A fitted model's guesses for known or invented materials (not simulated directly).

We ran ML-r²SCAN on Pd3Be on amorphous ZrO2 (remark: a learned potential made the glass; this method failed a lab check) and found that its effective workfunction Φ_eff is 4.60 eV.
When a cadmium vacancy in MgCd2ZnSe4 in I-42m is calculated with ML-r2SCAN+rVV10 with HSE06 band edges (remark: further charges may be stable), the (0/−1) defect level above the top of the valence band is 0.87 eV.
We ran ML-r²SCAN on the La4Rh3/AlGaAs2(001) contact and found that its interfacial energy σ is -1.07 J m-2.
We ran ML-r2SCAN+rVV10 on Y3InS6 in Cmc21 and found that its isotopically pure average lattice thermal conductivity at 300 K (r2SCAN, BTE) is 2.95 W/mK.
We ran an ML model of a dielectric-dependent hybrid with spin–orbit coupling on β-Al0.5In0.25Ga1.25O3/β-(Al0.75In0.25)2O3 on β-Ga2O3(001) (remark: this method failed a lab check) and found that its CBO (second layer relative to the first layer) is 0.60 eV.
When InGaAs (62.5% In)/InGaAs (56.25% In) on InP(001) is calculated with ML-HSE06 with spin–orbit coupling (remark: this method failed a lab check), the CBO (second layer relative to the first layer) is 0.05 eV.
We ran ML-r2SCAN+rVV10 on Pd(100)/monolayer h-BN and found that its unrelaxed W_sep is 0.62 J m-2.
When a-Ta0.43Si0.34La0.23O2.1 is calculated with ML-r²SCAN (remark: a learned potential made the glass), the formation energy per atom (ΔE_f) is -3.14 eV per atom.
When MnF4 in Pnma is calculated with ML-r2SCAN+U+rVV10, the m_e* is 3.7 m0.
When AlGaN2(010) [wurtzite (10-10)] covered by hexagonal CuAlO2(10-10) is calculated with ML-r2SCAN+rVV10 (remark: this method failed a lab check), the work of interfacial separation is 1.11 J m-2.
We ran ML-r²SCAN on La2Y3C4 in C2/m and found that its shear modulus is 33.2 GPa.
When β-Al0.5In0.5GaO3/β-Al0.25In0.25Ga1.5O3 on β-Al0.25In0.5Ga1.25O3(010) is calculated with an ML model of a dielectric-dependent hybrid with spin–orbit coupling (remark: this method failed a lab check), the VBO (first layer relative to the second layer) is 0.13 eV.